Surrogate-model predictions

estimated DFT-HSE06 gives the N-Sb pair ($\mathrm{N_{C}}$–$\mathrm{Sb_{C}}$) in 3C-silicon carbide [F-43m] a binding energy (isolated defects minus complex) for ($\mathrm{N_{C}}$-$\mathrm{Sb_{C}}$)$^{×}$ formed from $\mathrm{N_{C}}^{•}$ + $\mathrm{Sb_{C}}^{•}$ + 2 e⁻ of -0.01 eV.

estimated DFT-HSE06 predicts that the Sc-vacancy pair ($\mathrm{Sc_{Ga}}$–$\mathrm{V_{O}}$) in monoclinic IGZO [P2/m] (alloy with ordered site occupancy) has a binding energy (isolated defects minus complex) for E$_{F}$ at the VBM of -0.1 eV.

ML-predicted DFT-HSE06 gives the Y-F pair ($\mathrm{Y_{Hf}}$–$\mathrm{F_{i}}$) in monoclinic HZO [Pc] (alloy with ordered site occupancy) a binding energy (isolated defects minus complex) for ($\mathrm{Y_{Hf}}$-$\mathrm{F_{i}}$)′′ formed from $\mathrm{Y_{Hf}}$′ + $\mathrm{F_{i}}$′ of 0.22 eV.

ML-predicted DFT-HSE06 gives the Li-S pair ($\mathrm{Li_{B}}$–$\mathrm{S_{N}}$) in hexagonal boron nitride a binding energy (isolated defects minus complex) for ($\mathrm{Li_{B}}$-$\mathrm{S_{N}}$)′ formed from $\mathrm{Li_{B}}$′′ + $\mathrm{S_{N}}^{•}$ of 3.27 eV.

surrogate DFT-HSE06 predicts that the Nb-K pair ($\mathrm{Nb_{B}}$–$\mathrm{K_{i}}$) in cubic boron arsenide has a binding energy (isolated defects minus complex) for neutral pair from neutral constituents of 0.48 eV.

estimated DFT-HSE06 predicts that the Mo-Zr pair ($\mathrm{Mo_{Al}}$–$\mathrm{Zr_{Al}}$) in aluminum nitride has a binding energy (isolated defects minus complex) for ($\mathrm{Mo_{Al}}$-$\mathrm{Zr_{Al}}$)′′ formed from $\mathrm{Mo_{Al}}$′ + $\mathrm{Zr_{Al}}$′ of 1.19 eV.

ML-DFT-HSE06 gives the B-Cu pair ($\mathrm{B_{Hf}}$–$\mathrm{Cu_{i}}$) in monoclinic hafnium oxide [P2$_{1}$/c] a binding energy (isolated defects minus complex) for ($\mathrm{B_{Hf}}$-$\mathrm{Cu_{i}}$)$^{•••}$ formed from $\mathrm{B_{Hf}}^{•}$ + $\mathrm{Cu_{i}}^{••}$ of 1.57 eV.

ML-DFT-HSE06 predicts that the Cl-Cu pair ($\mathrm{Cl_{O}}$–$\mathrm{Cu_{i}}$) in cassiterite (tin dioxide) has a binding energy (isolated defects minus complex) for neutral pair from neutral constituents of -0.13 eV.

estimated DFT-HSE06 predicts that the P-Zr pair ($\mathrm{P_{Si}}$–$\mathrm{Zr_{Si}}$) in β-silicon nitride has a binding energy (isolated defects minus complex) for ($\mathrm{P_{Si}}$-$\mathrm{Zr_{Si}}$)′ formed from $\mathrm{P_{Si}}$′ + $\mathrm{Zr_{Si}}^{×}$ of 1.01 eV.

ML-estimated DFT-HSE06 gives the C-La pair ($\mathrm{C_{Se}}$–$\mathrm{La_{W}}$) in 2H-tungsten diselenide a binding energy (isolated defects minus complex) for ($\mathrm{C_{Se}}$-$\mathrm{La_{W}}$)$^{×}$ formed from $\mathrm{C_{Se}}^{×}$ + $\mathrm{La_{W}}^{×}$ of 1.13 eV.

ML-DFT-HSE06 gives the Ta-Cl pair ($\mathrm{Ta_{Ga}}$–$\mathrm{Cl_{i}}$) in gallium nitride a binding energy (isolated defects minus complex) for neutral pair from neutral constituents of 1.66 eV.

ML-DFT-HSE06 gives the Ge-Te pair ($\mathrm{Ge_{In}}$–$\mathrm{Te_{O}}$) in cubic indium oxide a binding energy (isolated defects minus complex) for E$_{F}$ at the CBM of 0.61 eV.

surrogate DFT-HSE06 predicts that the C-Sc pair ($\mathrm{C_{Si}}$–$\mathrm{Sc_{Si}}$) in low quartz (silica) has a binding energy (isolated defects minus complex) for neutral pair from neutral constituents of 1.47 eV.

surrogate DFT-HSE06 predicts that the Cd-O pair ($\mathrm{Cd_{Al}}$–$\mathrm{O_{i}}$) in α-alumina [R-3c] has a binding energy (isolated defects minus complex) for neutral pair from neutral constituents of 1.15 eV.

estimated DFT-HSE06 predicts that F on As's site next to Y on In's site in CuAu-I ordered InGaAs2 [P-4m2] (an ordered alloy) has a binding energy (isolated defects minus complex) for E$_{F}$ at midgap of 0.58 eV.

ML-DFT-HSE06 gives Cl on O's site next to K on Zn's site in wurtzite ZnO a binding energy (isolated defects minus complex) for ($\mathrm{Cl_{O}}$-$\mathrm{K_{Zn}}$)$^{×}$ formed from $\mathrm{Cl_{O}}^{•}$ + $\mathrm{K_{Zn}}$′ of 0.67 eV.

ML-DFT-HSE06 gives Ba on Al's site next to a vacancy of As in zinc-blende AlAs [F-43m] a binding energy (isolated defects minus complex) for ($\mathrm{Ba_{Al}}$-$\mathrm{V_{As}}$)′′ formed from $\mathrm{Ba_{Al}}$′ + $\mathrm{V_{As}}$′ of 1.22 eV.

ML-estimated DFT-HSE06 gives the F-Cu pair ($\mathrm{F_{O}}$–$\mathrm{Cu_{i}}$) in cubic scandium oxide [Ia-3] a binding energy (isolated defects minus complex) for ($\mathrm{F_{O}}$-$\mathrm{Cu_{i}}$)$^{••}$ formed from $\mathrm{F_{O}}^{•}$ + $\mathrm{Cu_{i}}^{•}$ of -0.12 eV.

surrogate DFT-HSE06 predicts that W on Sn's site next to interstitial Na in alpha-SnO [P4/nmm] has a binding energy (isolated defects minus complex) for neutral pair from neutral constituents of 0.14 eV.

surrogate DFT-HSE06 predicts that the Hf-O pair ($\mathrm{Hf_{Zn}}$–$\mathrm{O_{i}}$) in zinc telluride has a binding energy (isolated defects minus complex) for E$_{F}$ at the VBM of 0.32 eV.

ML-estimated DFT-HSE06 predicts that In on Ge's site next to N on O's site in alpha-quartz GeO2 [P3121] has a binding energy (isolated defects minus complex) for E$_{F}$ at the CBM of -1.2 eV.

ML-estimated DFT-HSE06 predicts that F on Si's site next to interstitial K in diamond cubic Si [Fd-3m] has a binding energy (isolated defects minus complex) for ($\mathrm{F_{Si}}$-$\mathrm{K_{i}}$)$^{••}$ formed from $\mathrm{F_{Si}}^{•}$ + $\mathrm{K_{i}}^{•}$ of 0.6 eV.

surrogate DFT-HSE06 predicts that the I-Zn pair ($\mathrm{I_{S}}$–$\mathrm{Zn_{i}}$) in sphalerite (zinc sulfide) has a binding energy (isolated defects minus complex) for ($\mathrm{I_{S}}$-$\mathrm{Zn_{i}}$)$^{•••}$ formed from $\mathrm{I_{S}}^{•}$ + $\mathrm{Zn_{i}}^{••}$ of -0.89 eV.

ML-predicted DFT-HSE06 gives the F-Zn pair ($\mathrm{F_{O}}$–$\mathrm{Zn_{Ti}}$) in rutile titanium dioxide a binding energy (isolated defects minus complex) for ($\mathrm{F_{O}}$-$\mathrm{Zn_{Ti}}$)$^{••}$ formed from $\mathrm{F_{O}}^{•}$ + $\mathrm{Zn_{Ti}}^{•}$ of 0.24 eV.